Output of a DFT surrogate for known or invented materials (not first-principles results).

formula	method	remark	ideal work of separation [J/m^2]
Rh(001) on La2O3(0001) (A-type sesquioxide structure)	ML-r2SCAN+rVV10	this method failed a lab check	1.58
Ni(111) on ZnF2(100) (rutile structure)	ML-r2SCAN+rVV10	this method failed a lab check	0.78
V$_2$C(111) with a Pb(111) overlayer	ML-r2SCAN+rVV10	this method failed a lab check	2.02
S-terminated Ti$_2$SC(0001) with a Tl(0001) overlayer	ML-r2SCAN+rVV10	this method failed a lab check	1.13
Y$_2$Si$_2$O$_7$(110) with a CuAu(101) overlayer	ML-r2SCAN+rVV10	this method failed a lab check	0.83
Na$_2$O(111) with a Pt(001) overlayer	ML-r2SCAN+rVV10	this method failed a lab check	0.92
BaWO$_4$(001) with a TiN(001) overlayer	ML-r2SCAN+rVV10	this method failed a lab check	0.73
Li$_3$PO$_4$(010) with a Sn(100) overlayer	ML-r2SCAN+rVV10	this method failed a lab check	0.34
C49-structured TiSi$_2$(111) with a Ti(0001) overlayer	ML-r2SCAN+rVV10	this method failed a lab check	4.20
TaC(110) with a Ga(010) overlayer	ML-r2SCAN+rVV10	this method failed a lab check	3.10
ZrC(110) with a CuAu(101) overlayer	ML-r2SCAN+rVV10	this method failed a lab check	3.08
YTaO$_4$($\bar{1}$11) with a Tl(0001) overlayer	ML-r2SCAN+rVV10	this method failed a lab check	0.41
TiC(001) with a Cu$_3$Au(111) overlayer	ML-r2SCAN+rVV10	this method failed a lab check	2.29
Pt(001) on SnO(001) (litharge structure)	ML-r2SCAN+rVV10	this method failed a lab check	2.57
TaN-terminated Ta$_2$N(10$\bar{1}$1) with an Ir(001) overlayer	ML-r2SCAN+rVV10	this method failed a lab check	4.43
Li$_3$PO$_4$(110) with a TiAl(101) overlayer	ML-r2SCAN+rVV10	this method failed a lab check	0.61